Estimates from a network trained on simulations for known or invented materials:

[ML-r²SCAN] CaCu2Zn9 in Cmmm, orthorhombic: mean sound speed = 2.86 km/s